Surrogate-model predictions

1. polar orthorhombic HfO2 (Pca21), Na-La pair (Na_Hf–La_Hf): ML-HSE binding energy (positive if they attract) (Fermi level at the conduction band's bottom) -0.3 eV